- Ba3W2O10 (C2/m): ML-r²SCAN hole mass 5 m_e